Predictions of a model fitted to DFT for possibly hypothetical materials (not simulated directly)

We ran ML-DFT-r2SCAN on LaTa3O9 (No. 63) and found that its electronic contribution to the dielectric constant is 4.99.
We ran ML-DFT-r2SCAN on common salt (No. 225) and found that its electronic contribution to the dielectric constant is 2.38.
We ran ML-HSEsol on YP (F-43m) and found that its electronic contribution to the dielectric constant is 6.34.
We ran ML-DFT-HSE06 on Ag2CdGeTe2S2 (No. 42) and found that its electronic contribution to the dielectric constant is 7.76.
When MgHfBr6 (R3) is calculated with ML-r2SCAN+U+rVV10 and PBEsol+U, the electronic contribution to the dielectric constant is 3.95.
We ran ML-DFT-r2SCAN on RbHfAsS (No. 129) and found that its ε_∞ (r2SCAN) is 7.44.
We ran ML-DFT-HSE06 on Mn(PO4)F (P-1) and found that its electronic contribution to the dielectric constant is 4.59.
When Ag7As2C2O13 (No. 19) is calculated with ML-HSE06, on the structure from r2SCAN, the ε_∞ (HSE06) is 3.89.
We ran ML-HSE06, on the structure from r2SCAN+U on Al4As2O9 (No. 165) and found that its ε_∞ (HSE06) is 3.42.
When Cd3Ga2Ge3O12 (No. 230) is calculated with ML-HSE06, on the structure from r2SCANh, the ε_∞ (HSE06) is 3.66.
We ran ML-r2SCAN+U and HSE06 on iron orthovanadate (No. 4) and found that its electronic contribution to the dielectric constant is 5.54.
We ran ML-DFT-r2SCAN on HfScIn3N6 (No. 31) and found that its ε_∞ (r2SCAN) is 7.59.
We ran ML-r2SCAN and r2SCAN+rVV10 on Si5As6Se18 (No. 52) and found that its electronic contribution to the dielectric constant is 7.44.
We ran ML-DFT-HSE06 on RhPBr2 (No. 156) and found that its electronic contribution to the dielectric constant is 7.15.
When Hf3Zr2Tl10Pb5S20 (No. 4) is calculated with ML-DFT-HSE06, the electronic contribution to the dielectric constant is 8.7.
When La4Co3O9 (No. 62) is calculated with ML-DFT-r2SCAN, the electronic contribution to the dielectric constant is 5.25.